Q: What does ML-HSE06 give for the (011) surface plane of AlZn6Hg3F21 (space group No. 2) (from the bulk band edges)?
A: The ionisation energy is 9.72 eV.

Q: What does ML-r2SCAN give for Ti4ZnInC2 (space group No. 107)?
A: The formation enthalpy is -0.65 eV atom⁻¹.

Task: estimate the ML model of a dielectric-dependent hybrid with spin–orbit coupling result for the KTaO3/Ba0.5Sr0.5Sn0.5Ti0.5O3 heterojunction, (001) orientation, at the in-plane lattice constant of LSAT (remark: this method failed a lab check).
Answer: conduction-band edge of the second layer above that of the first layer 1.46 eV

Q: What does ML-r2SCAN give for amorphous niobium-hafnium-nitrogen (70 at.% Nb, 16 at.% Hf and 14 at.% N) (remark: a learned potential made the glass; the modulus is about 15% above a fully relaxed glass's)?
A: The elastic modulus is 131 GPa.

Task: estimate the ML-r2SCAN result for Mn3CdAg2Se6S2 (space group No. 123).
Answer: shear modulus G 20.3 GPa

Task: estimate the ML-r2SCAN result for crystalline Y3Hf in contact with ZrO2 (remark: a learned potential made the glass; this method failed a lab check).
Answer: effective work function 3.50 eV

Task: estimate the ML-r2SCAN result for a-Ta-Te-Si-O (cation ratio Ta:Te:Si = 72:21:7) (remark: a learned potential made the glass).
Answer: static dielectric constant 17.6

Task: estimate the ML-r2SCAN+rVV10 result for F-43m AlSb(100) deposited on Fm-3m RbH(100) (remark: this method failed a lab check).
Answer: interface separation energy 0.80 J/m2